Q: What does ML-r2SCAN give for CaCuVO4F (space group P1) (at 300 K)?
A: The isotopically pure lattice thermal conductivity is 2.32 W/mK.

Q: What does ML-r2SCAN+rVV10 on a learned potential's paths give for migration of the tellurium vacancy in Rb2 Sn1 Te4 (space group Pnma, no. 62) (path: the easiest)?
A: The migration energy is 0.59 eV.

Q: What does ML-r2SCAN give for the TaPt3/SiGe(001) contact?
A: The specific interfacial energy is 0.37 J/m².

Q: What does ML-r2SCAN give for WC on Ga2AsSb(110)?
A: The specific interfacial energy is 2.47 J/m².

Task: estimate the ML-r2SCAN result for TbCo2P2 (space group I4/mmm).
Answer: G-modulus 108 GPa

Q: What does ML-r2SCAN+rVV10 give for 1L-MoTe2 on a Hf(10-10) electrode?
A: The unrelaxed interfacial cleavage energy is 1.74 J/m².

Task: estimate the ML-r2SCAN+rVV10 result for a two-layer CdTe2 slab (remark: this method failed a lab check).
Answer: work of separation W_sep 0.372 J/m²

Q: What does ML-HSE06 give for In4 Na1 P3 S1 Te1 (space group P-1, no. 2)?
A: The estimated band gap is 1.35 eV.

Q: What does ML-r2SCAN+rVV10 give for N4 Ti1 Zn4 (space group Cmcm, no. 63)?
A: The bulk modulus K is 159 GPa.

Q: What does ML-RPBE give for the As2 Hf1 Y1(01-15) surface (space group R-3m, no. 166)?
A: The S adsorption energy (RPBE) is -1.47 eV.

Task: estimate the ML model of a learned potential result for amorphous Si0.88Y0.09Al0.03O1.94.
Answer: mass density (ρ) 2.42 g/cm3

Task: estimate the ML-r2SCAN+rVV10 result for the CuZn(110)–KTaO3(110) interface (remark: this method failed a lab check).
Answer: W_sep 0.73 J/m²

Task: estimate the ML-r2SCAN result for amorphous lanthanum germanium scandium oxynitride (Ge/(La+Ge+Sc) = 0.39, Sc/(La+Ge+Sc) = 0.17, N/(N+O) = 0.4) (remark: a learned potential made the glass).
Answer: form. energy -2.27 eV per atom

Q: What does ML-r2SCAN+rVV10 give for tetragonal Ba2OTe(001) on cubic PbSe(100) (remark: this method failed a lab check)?
A: The W_sep is 0.52 J/m².

Task: estimate the ML-r2SCAN+U result for the (110) surface of K2SrV2O7 (space group C2/c).
Answer: E_vac − E_VBM 6.15 eV

Q: What does ML-HSE06 + SOC give for Ge0.875Sn0.125/Si0.0625Ge0.84375Sn0.09375 on Si0.75Ge0.25(001) (remark: this method failed a lab check)?
A: The valence-band offset (Ge0.875Sn0.125 minus Si0.0625Ge0.84375Sn0.09375) is 0.11 eV.

Task: estimate the ML-r2SCAN+rVV10 result for amorphous Hf0.73Ti0.16Si0.11O2 (remark: a learned potential made the glass).
Answer: energy of formation from the elements -3.58 eV per atom

Task: estimate the ML-r2SCAN result for a neutral vacancy on the silicon sublattice in La2 Si1 Te1 (space group P4/mmm, no. 123) (Si-rich limit).
Answer: E_f 1.15 eV

Q: What does ML-r2SCAN give for the Ca5 Mg4 O24 Sb6(001) surface (space group I4122, no. 98)?
A: The E_surf is 1.39 J/m².

Q: What does ML-r2SCAN+U give for Mo2 O9 V2 (space group P-31m, no. 162)?
A: The ΔH_f is -2.14 eV per atom.

Task: estimate the ML-HSE06 result for Be1 Br3 Cs1 (space group R3m, no. 160).
Answer: estimated band gap 5.71 eV

Q: What does ML-HSE06 give for amorphous aluminum silicon oxynitride (Si/(Al+Si) = 0.46, N/(N+O) = 0.24) (remark: a learned potential made the glass)?
A: The estimated electronic gap counting tail states is 4.50 eV.

Task: estimate the ML-r2SCAN+rVV10 result for 1L-BiOCl on a NbC(100) electrode.
Answer: unrelaxed interfacial cleavage energy 0.46 J/m²

Task: estimate the ML-r2SCAN result for C2 Cs2 Mo1 O4 S5 (space group Pna21, no. 33).
Answer: hole mass 16.1 m₀